Surrogate-model predictions (not simulated directly)

Crystal & Space group & Functional & Remark & Highest-frequency Γ mode without LO–TO splitting [cm^-1] \\
\hline
Ca2Mo3O8 & P6_3mc & ML-hybrid DFT (HSE06) & without LO-TO splitting & 772 \\
RbK2CdBr5 & Pnna & ML-r2SCAN+rVV10 & without LO-TO splitting & 193 \\
KPrO2 & R-3m & ML-DFT (r2SCAN) & without LO-TO splitting & 439 \\
BiCdO2Cl & P2_1/m & ML-r2SCAN+rVV10 & without LO-TO splitting & 567 \\